Surrogate-model predictions

Crystal; Method; Work of separation [J/m²]
BaS(100) on top of CaMnO₃(010); ML-r2SCAN+rVV10; 1.3
MnPt(001) on top of LaPd₃(110); ML-r2SCAN+rVV10; 3.5